ML-r²SCAN+rVV10 predicts that melt-quenched amorphous Ba$_{8}$Ge$_{61}$Se$_{31}$ (remark: a learned potential made the glass) has a Young's modulus of 46 GPa.
ML-DFT (r2SCAN) predicts that Ag$_{2}$CuIn (I-4m2, no. 119) has a formation energy of 0.0 eV/atom.
ML-r²SCANh predicts that Ca$_{2}$Al$_{2}$Si$_{3}$O$_{10}$ (P3m1, no. 156) has a static dielectric constant of 8.
ML-DD-RSH-CAM gives Sb$_{\mathrm{O}}$ in BaO$_{2}$ (I4/mmm, no. 139) (remark: further charges may be stable) a transition level above valence band (+1/0) of 3.0 eV.